## AuAgO₃ in Pbcm
ML-hybrid DFT (HSE06) results
predicted energy gap: 1.61 eV